Properties predicted by machine learning for possibly hypothetical materials (not first-principles results)

CdAl2O4 (R-3) was studied in ML-r²SCAN, where its vibrational free energy (100 K) equals 78.6 meV/atom.

Bi2Mg10Te7 (P21) was studied in ML-r2SCAN+rVV10, where its vibrational free energy (100 K) equals 21.3 meV/atom.

Mg2Sn3Se7S (P213) was studied in ML-r²SCAN, where its vibrational free energy (100 K) equals 23.1 meV/atom.

Within ML-r²SCAN, RbAgHfSe2Te (Cmcm) is found to have a vibrational free energy (100 K) of 10.3 meV/atom.